ML-DD-RSH-CAM predicts that a Mg(N) center in MgPNS2 [Pna21] (remark: further charges may be stable) has a charge-state transition level (1+/0) referenced to the VBM of 2.96 eV.

ML-r²SCAN with HSE06 band edges gives a Bi(Cs) center in BiCs5Te4O16 [C2/c] (remark: further charges may be stable) a charge-state transition level (1+/0) referenced to the VBM of 2.41 eV.

ML-HSE06 hybrid DFT gives a Ti(C) center in C17H15NS [P21] (remark: further charges may be stable) a charge-state transition level (1+/0) referenced to the VBM of 1.49 eV.

ML-r²SCAN with HSE06 band edges gives a Tb(Ca) center in Mg2CaAs2 [P-3m1] (remark: further charges may be stable; 4f levels left out) a charge-state transition level (1+/0) referenced to the VBM of 1.86 eV.

ML-HSE06 hybrid DFT predicts that a Ge(In) center in WIn6O12 [R-3] (remark: further charges may be stable) has a charge-state transition level (1+/0) referenced to the VBM of 3.63 eV.

ML-HSE06 hybrid DFT predicts that an O(i) center in AlZn2O2N [Pca21] (remark: further charges may be stable) has a charge-state transition level (1+/0) referenced to the VBM of 0.85 eV.

ML-r²SCAN with HSE06 band edges predicts that Br on Te's site in Si2TeSe3 [C2] (remark: further charges may be stable) has a charge-state transition level (1+/0) referenced to the VBM of 1.59 eV.

ML-r²SCAN with HSE06 band edges gives Se on O's site in GeOSe [P4/nmm] (remark: further charges may be stable) a charge-state transition level (1+/0) referenced to the VBM of 0.30 eV.